Machine-learning estimates for known or invented materials (not first-principles results)

Formula & Space group & Case & Theory & Migration energy barrier [eV] \\
\hline
Ba$_{2}$YMoO$_{6}$ & P2$_{1}$/c & Y hopping between interstitial positions, ion charge: 2, path: the easiest & ML-HSE06 on a learned potential's paths & 1.2 \\
Pt2Ge & I4/mmm & Pt migration by the interstitial mechanism, path: the easiest & ML-r2SCAN on a learned potential's paths & 1.0 \\
magnesium silicon nitride & Pna2$_{1}$ & V$_{\mathrm{Mg}}$ migration, ion charge: 2, path: the easiest & ML-r2SCAN on a learned potential's paths & 0.6 \\
La$_{8}$In$_{3}$Ga$_{2}$Sn$_{3}$ & Pm & V$_{\mathrm{In}}$ migration, path: the easiest & ML-r2SCAN on a learned potential's paths & 1.3 \\
Zr$_{6}$O & P$\bar{3}$1c & O hopping between interstitial positions, path: the easiest & ML-r2SCAN on a learned potential's paths & 2.0 \\
yttrium orthoferrite & P4/m & V$_{\mathrm{O}}$ migration, ion charge: -2, path: the easiest & ML-HSE06 on a learned potential's paths & 0.6 \\
Bi2SeTe2 & Immm & Bi migration by the vacancy mechanism, charge: 3, path: the easiest & ML-r2SCAN+rVV10 on a learned potential's paths & 1.0 \\
Rb$_{2}$VO$_{4}$ & I4$_{1}$/amd & O hopping between interstitial positions, ion charge: -2, path: the easiest & ML-r2SCAN+U on a learned potential's paths & 0.8 \\
Ni$_{2}$GeS$_{3}$ & Imm2 & V$_{\mathrm{Ni}}$ migration, path: the easiest & ML-r2SCAN on a learned potential's paths & 0.8 \\
Ba2In3Ga & Cm & Ba migration by the vacancy mechanism, path: the easiest & ML-r2SCAN on a learned potential's paths & 1.2 \\
Ru$_{3}$IrS$_{8}$ & Immm & V$_{\mathrm{S}}$ migration, path: the easiest & ML-r2SCAN on a learned potential's paths & 1.9 \\
magnesium silicon phosphide & I$\bar{4}$2d & V$_{\mathrm{Mg}}$ migration, ion charge: 2, path: the easiest & ML-HSE06 on a learned potential's paths & 0.5 \\
Na3La2YS6 & C2/m & Na migration by the vacancy mechanism, charge: 2, path: the easiest & ML-HSE06 on a learned potential's paths & 0.9 \\
Ge$_{7}$ZrO$_{16}$ & P1 & V$_{\mathrm{O}}$ migration, ion charge: -2, path: the easiest & ML-r2SCAN on a learned potential's paths & 0.9 \\
CaMnBeP$_{2}$ & P2$_{1}$/m & V$_{\mathrm{Mn}}$ migration, ion charge: 2, path: the easiest & ML-HSE06 on a learned potential's paths & 1.2 \\
ZnHfO$_{3}$ & C2 & V$_{\mathrm{O}}$ migration, ion charge: -2, path: the easiest & ML-r2SCAN on a learned potential's paths & 0.8 \\
SrO & Fm-3m & O migration by the vacancy mechanism, charge: -2, path: the easiest & ML-r2SCAN on a learned potential's paths & 1.6 \\
ordered Zn$_{0.25}$Cd$_{0.75}$Te & P$\bar{4}$3m & Cd hopping between interstitial positions, ion charge: 2, path: the easiest & ML-r2SCAN+rVV10 on a learned potential's paths & 0.5 \\
YSi$_{3}$N$_{5}$ & P2$_{1}$2$_{1}$2$_{1}$ & V$_{\mathrm{Y}}$ migration, ion charge: 3, path: the easiest & ML-r2SCAN on a learned potential's paths & 3.1 \\
Mn$_{6}$Si$_{6}$Ir$_{4}$Ru$_{5}$ & Pm & Ru hopping between interstitial positions, path: the easiest & ML-r2SCAN on a learned potential's paths & 0.9 \\
GdPdO$_{3}$ & Pnma & O hopping between interstitial positions, ion charge: -2, path: the easiest & ML-r2SCAN+U on a learned potential's paths & 0.6 \\
ScAuZn$_{2}$ & F$\bar{4}$3m & Au hopping between interstitial positions, path: the easiest & ML-r2SCAN on a learned potential's paths & 0.2 \\
Ti$_{4}$Mn$_{3}$Au & P4/mmm & Au hopping between interstitial positions, path: the easiest & ML-r2SCAN on a learned potential's paths & 0.6 \\
SrCu$_{2}$Ge & P6$_{3}$/mmc & V$_{\mathrm{Ge}}$ migration, path: the easiest & ML-r2SCAN on a learned potential's paths & 1.4 \\
Bi3O2Se3 & I4/mmm & O migration by the vacancy mechanism, charge: -2, path: the easiest & ML-HSE06 on a learned potential's paths & 0.3 \\
RbCuGaSb2O8 & P42/m & Rb migration by the interstitial mechanism, charge: 2, path: the easiest & ML-r2SCAN on a learned potential's paths & 0.8 \\
La$_{2}$IrPd & Fmmm & La hopping between interstitial positions, path: the easiest & ML-r2SCAN on a learned potential's paths & 0.5 \\
Y$_{5}$CuHf$_{3}$ & P6$_{3}$/mcm & V$_{\mathrm{Y}}$ migration, path: the easiest & ML-r2SCAN+rVV10 on a learned potential's paths & 0.6 \\
scandium niobate & C2/c & V$_{\mathrm{O}}$ migration, ion charge: -2, path: the easiest & ML-HSE06 on a learned potential's paths & 0.6 \\
Li$_{12}$MnO$_{7}$ & R$\bar{3}$m & O hopping between interstitial positions, ion charge: -2, path: the easiest & ML-r2SCAN+U on a learned potential's paths & 0.9 \\
InAlSb2 & P-4m2 & Al migration by the interstitial mechanism, charge: 3, path: the easiest & ML-HSE06 on a learned potential's paths & 0.8 \\
Zr$_{2}$Al & I4/mmm & V$_{\mathrm{Zr}}$ migration, path: the easiest & ML-r2SCAN on a learned potential's paths & 0.6 \\